| compound | space group | case | theory | remark | result |
|---|---|---|---|---|---|
| AgYTe2(001) (P-42_1m) with a ZrN(100) (Fm-3m) overlayer | - | - | ML-r2SCAN+rVV10 | this method failed a lab check | work of separation per unit area 0.92 J/m2 |
| Cu(001) on top of Li2O(111) | - | - | ML-r2SCAN+rVV10 with HSE06 band edges | - | n-type barrier height 4.61 eV |
| Ti3GaRu3O12 | P63mc | (10-10) surface | ML-r2SCAN meta-GGA | - | workfunction 5.21 eV |
| Al2O3/W3Rh interface | - | - | ML-r2SCAN meta-GGA | a learned potential made the glass; this method failed a lab check | effective work function 4.26 eV |